Machine-learning estimates, not calculations

Calculations on gold on the carbon site paired with a nitrogen interstitial in 4H-SiC with ML-HSE06 yield a reaction energy gain for Au_C(-1) + N_i(-1) → Au_C–N_i(-2) of 0.95 eV.
Calculations on the Li_i defect in the first coordination shell of a vacancy on the O sublattice in ferroelectric orthorhombic HfO2 with ML-predicted HSE06 yield a binding energy for v_O(+2) + Li_i(+1) → v_O–Li_i(+3) of -0.02 eV.